CoSi$_2$(110)/SnSe$_2$ monolayer junction
functional: ML-r²SCAN+rVV10
unrelaxed work of separation: 3.51 J/m²